Machine-learning estimates, not calculations

At the surrogate HSE06 hybrid DFT level, a defect pair of the Hf vacancy and In on the Hf site in baddeleyite-type hafnium oxide (remark: shallow levels aren't counted) shows an E(+1/0) - E_VBM of 0.66 eV.
At the surrogate HSE06 hybrid DFT level, a defect pair of S on the C site and Nb on the Si site in 3C-silicon carbide (F-43m, No. 216) (remark: shallow levels aren't counted) shows an E(+2/+1) - E_VBM of 1.79 eV.